Approximate values from a learned model for known or invented materials.

Task: estimate the ML-r2SCAN+rVV10 result for ordered Ba0.5Ca0.5Se (Pmmn, no. 59).
Answer: C66 26.6 GPa